Estimates, from a fitted model

# ML-estimated E_g [eV]; ML-estimated thermal conductivity [W/m·K]; ML-estimated Debye temperature [K]; ML-estimated bulk modulus [GPa]; ML-estimated high-frequency dielectric constant
Na2MnGe2Se5.95O0.05 = 2.0, 0.96, 182, 25.6, 5.6
NaGaSe2 = 2.9, 1.62, 207, 30.9, 5.4
SmV₀.₉₅P₀.₀₅O₄ = 3.6, 6.7, 408, 124, 3.96
SnH5ZnI2.5Br0.5N2 = 2.6, 0.80, 153, 13.3, 4.02
Bi₀.₄₅Sb₁.₅₅Te₃ = 0.17, 1.16, 166, 39.0, 44.6
Zn₂.₁₆Cd₀.₈₄SeTe₂ (Cc) = 1.9, 2.28, 214, 53, 6.9
Fe₅B₀.₉₆N₀.₀₄O₉ = 2.4, 6.4, 560, 187, 5.3
Pb₀.₅Sr₀.₅O (P4/nmm) = 2.5, 1.89, 254, 66, 5.2
GeKLiO₂ = 3.6, 1.94, 344, 36.8, 3.40
CdIBr = 3.8, 0.82, 132, 18.6, 4.45
Ba3Ga2As4 = 1.0, 1.17, 225, 40.6, 9.5
As₃Ga₂H₃O₉ = 4.8, 2.47, 331, 35.0, 3.14
PdPt₀.₇Mn₀.₃Se₂ = 0.52, 1.89, 207, 88, 15.7
Cu₁.₉₂Ni₀.₀₈O = 2.4, 4.18, 189, 115, 6.9
O₆Pb₃Ru = 0.9, 1.31, 219, 77, 8.7
AsS₀.₇₅Se₀.₂₅ = 2.0, 1.14, 169, 12.4, 7.5
AsGaS₉Y₄ = 2.2, 1.10, 320, 67, 6.4
Ca₂₁Ge₅N₂₀S₂Sn = 2.3, 2.98, 464, 88, 5.1
ClLiO₃ = 8.1, 1.71, 352, 27.4, 2.49
P₄RuSn₄ = 0.8, 2.71, 326, 81, 16.3
Ba0.1Zn0.9O (P63mc) = 3.2, 6.0, 389, 124, 3.67
CsZrVCuTe5 = 0.25, 0.64, 147, 22.5, 9.9
Bi2MnF12 = 2.6, 1.03, 213, 24.9, 2.78
AsLaSe = 0.77, 1.84, 278, 75, 13.0
Ag₂BeSe₄Si = 2.8, 0.52, 222, 62, 6.4
Zn0.25Ba0.75Se = 2.8, 1.10, 206, 41.4, 5.5
Sc₀.₈Bi₀.₂SeBr = 1.6, 1.22, 194, 29.5, 6.3
Na₄O₅W (P1̄) = 3.8, 2.31, 394, 64, 3.18
MoS₁.₄₄Se₀.₅₆ = 1.8, 36.9, 300, 55, 12.9
Bi₂Ce₈S₁₅ = 1.4, 0.84, 269, 67, 8.2
GeI₃K = 1.8, 0.464, 128, 12.6, 5.7
Ba7Si5O15 = 6.0, 2.05, 339, 75, 3.08